Approximate values from a learned model for known or invented materials (not calculations).

Calculations on Ir on Mo's site in MgMoO4 in C2/m with ML-HSE06 (remark: further charges may be stable) yield a (-/0) thermodynamic transition level above the valence band edge of 2.68 eV.

Calculations on the InGaAs (In fraction 0.0625)/In₀.₆₂₅Ga₀.₃₇₅As₀.₇₅P₀.₂₅ interface, strained to GaAs (001) with ML-HSE06 + SOC (remark: this method failed a lab check) yield a VBM of In₀.₀₆₂₅Ga₀.₉₃₇₅As relative to In₀.₆₂₅Ga₀.₃₇₅As₀.₇₅P₀.₂₅ of -0.07 eV.